Compound & Space group & System & Functional & Remark & ΔH$_f$ (E$_F$ = E$_{VBM}$ + E$_g$/2) [eV] \\
\hline
Be$_2$Zn$_2$CdTe$_5$ & No. 5 & Te$_{Zn}$, in the growth that favours it most & ML-r²SCAN with HSE06 band edges & further charges may be stable & 1.81 \\
MgHgS2 & P-4m2 & Mg vacancy, in the growth that favours it most & ML-r²SCAN+rVV10 with HSE06 band edges & further charges may be stable & 1.93 \\
AlN & Fm-3m & Mg on Al's site, in the growth that favours it most & ML-r²SCAN with HSE06 band edges & further charges may be stable & -1.04 \\
HfAg$_2$Te$_2$Se & No. 12 & Va$_{Hf}$, in the growth that favours it most & ML-r²SCAN with HSE06 band edges & further charges may be stable & 1.32 \\